Rough figures, taken from calculations and perturbed at random.

For InOBr on InSe (remark: this method failed a lab check: barrier for holes), we find the approximate r²SCAN+rVV10 with HSE06 band edges band offset VBM(InSe) − VBM(InOBr) to be 1.5 eV.
Turning to a vertical TiNBr/SnS heterostructure of monolayers (remark: unreliable, as it has next to no gap; this method failed a lab check: barrier for holes), the approximate r²SCAN+rVV10 with HSE06 band edges band offset VBM(SnS) − VBM(TiNBr) amounts to about 1.09 eV.
Within approximate r²SCAN+rVV10 with HSE06 band edges, the band offset VBM(HfS2) − VBM(PtSTe) for a vertical PtSTe/HfS2 heterostructure of monolayers (remark: unreliable, as it has next to no gap; this method failed a lab check: barrier for holes) comes to about -1.44 eV.
We report the approximate r²SCAN+rVV10 with HSE06 band edges band offset VBM(WSe2) − VBM(PtTeSe) for a vertical PtTeSe/WSe2 heterostructure of monolayers (remark: this method failed a lab check: barrier for holes) as -0.2 eV.
This section concerns a vertical W0.75Mo0.25S2/WTe2 heterostructure of monolayers (remark: this method failed a lab check: barrier for holes), whose band offset VBM(WTe2) − VBM(Mo0.25W0.75S2) in approximate r²SCAN+rVV10 with HSE06 band edges is about 1.27 eV.
The approximate r²SCAN+rVV10 with HSE06 band edges functional places the band offset VBM(MoSe2) − VBM(SnS) for SnS on MoSe2 (remark: this method failed a lab check: barrier for holes) at -0.41 eV.
In approximate r²SCAN+rVV10 with HSE06 band edges, the band offset VBM(PtS2) − VBM(WSTe) associated with a vertical WSTe/PtS2 heterostructure of monolayers (remark: unreliable, as it has next to no gap; this method failed a lab check: barrier for holes) is -2.04 eV.
The band offset VBM(MoSeS) − VBM(Mo0.5W0.5Te2) for a vertical W0.5Mo0.5Te2/MoSeS heterostructure of monolayers (remark: this method failed a lab check: barrier for holes), according to approximate r²SCAN+rVV10 with HSE06 band edges, is about -1.78 eV.
The approximate r²SCAN+rVV10 with HSE06 band edges value of the band offset VBM(HfSSe) − VBM(Mo0.25W0.75S2) for a vertical W0.75Mo0.25S2/HfSSe heterostructure of monolayers (remark: this method failed a lab check: barrier for holes) is -0.2 eV.
Turning to a vertical PtSeS/PbI2 heterostructure of monolayers (remark: this method failed a lab check: barrier for holes), the approximate r²SCAN+rVV10 with HSE06 band edges band offset VBM(PbI2) − VBM(PtSeS) amounts to -0.47 eV.
Density functional theory with approximate r²SCAN+rVV10 with HSE06 band edges puts the band offset VBM(PtS2) − VBM(WSi2N4) for WSi2N4 on PtS2 (remark: this method failed a lab check: barrier for holes) at -1.31 eV.
Going by approximate r²SCAN+rVV10 with HSE06 band edges, the band offset VBM(GaSe) − VBM(In2Se3-oct) for a vertical In2Se3-oct/GaSe heterostructure of monolayers (remark: this method failed a lab check: barrier for holes) should be about 0.59 eV.
For reference, the approximate r²SCAN+rVV10 with HSE06 band edges band offset VBM(PtSeTe) − VBM(MoTe2) for a vertical MoTe2/PtSeTe heterostructure of monolayers (remark: this method failed a lab check: barrier for holes) is 0.22 eV.
[approximate r²SCAN+rVV10 with HSE06 band edges] The band offset VBM(MoSeTe) − VBM(WSeTe) for a vertical WSeTe/MoSeTe heterostructure of monolayers (remark: this method failed a lab check: barrier for holes) is about -0.3 eV.
With the approximate r²SCAN+rVV10 with HSE06 band edges functional, the band offset VBM(WSSe) − VBM(WSTe) for WSTe on WSSe (remark: this method failed a lab check: barrier for holes) works out to -0.33 eV.
